Predictions of a model fitted to DFT for real and hypothetical materials (not first-principles results)

ML-GW (G0W0 from HSE06) run on Cd3Te2S (C2, no. 5) finished: predicted Eg = 1.96 eV
ML-G0W0 with spin-orbit coupling run on Ag2SnGeS4 (Pmn21) finished: predicted Eg = 2.29 eV
ML-HSE06 run on InYCdCl6 (P-31c, no. 163) finished: predicted Eg = 3.86 eV
ML-HSE06 run on InK5S4 (Pbca, no. 61) finished: predicted Eg = 3.26 eV